These calculated values have been blurred a little, so none is exact

Crystal; System; Theory; Result
c-Si; N on Si's site next to interstitial Ni; approximate HSE06; binding energy associated with N_Si(+1) + Ni_i(0) → N_Si–Ni_i(+1) 0.29 eV
fluorite CaF2; first-neighbour pair formed by substitutional Na on the Ca site and a single F vacancy; approximate HSE06; stabilization energy of the pair in Na_Ca(-1) + v_F(-1) → Na_Ca–v_F(-2) -1.19 eV